Predictions of a model fitted to DFT for possibly hypothetical materials (not first-principles results)

ML-RPBE predicts that the CoAl₃Ga₄ (011) surface (No. 6) has a RPBE-calculated carbon adsorption energy ΔE_C* of 2.7 eV.
an ML model of the study of adsorption in HSE06 (starting from r2SCAN's structures) predicts that the Ta₂NbAl (110) surface (No. 225) has an E_ads of CH₃ (HSE06) of -0.2 eV.
an ML model of the study of adsorption in HSE06 (starting from r2SCAN's structures) gives the Nb₂Ni₃S₈ (001) surface (No. 55) an E_ads of CO (HSE06) of -0.4 eV.
ML-RPBE predicts that the Fe₅NiPt₂ (211) surface (No. 55) has a RPBE-calculated oxygen adsorption energy ΔE_O* of -0.6 eV.
ML-RPBE predicts that the (151) surface of V5B6 (Cmmm) has a RPBE-calculated sulfur adsorption energy ΔE_S* of -2.4 eV.
an ML model of the study of adsorption in HSE06 (starting from r2SCAN's structures) predicts that the Zr₃SiC₂ (213̄0) surface (No. 194) has a HSE06-calculated hydrogen adsorption energy ΔE_H of -0.8 eV.
an ML model of the study of adsorption in HSE06 (starting from r2SCAN's structures) predicts that the TiCr₄As₃Ba (101) surface (No. 12) has a HSE06-calculated hydrogen adsorption energy ΔE_H of -0.5 eV.
ML-r2SCAN gives the Ba₅In₅Pb (112̄0) surface (No. 187) a ΔE_ads(CO) at the r²SCAN level of -0.9 eV.
ML-RPBE predicts that the BaRh₂O₆ (101̄0) surface (No. 150) has a RPBE adsorption energy of OH of 0.6 eV.
an ML model of the study of adsorption in HSE06+D4 (starting from r2SCAN's structures) predicts that the (112̄0) surface of NiGe (nickel monogermanide) (No. 194) has a ΔE_ads of H (HSE06-D4) of -0.4 eV.
an ML model of the study of adsorption in HSE06 (starting from r2SCAN's structures) predicts that the minrecordite CaZn(CO₃)₂ (112̄0) surface has an E_ads of NH₃ (HSE06) of -1.0 eV.
ML-r2SCAN predicts that the Pt₂AgP (023) surface (No. 63) has a r²SCAN adsorption energy of N of 0.8 eV.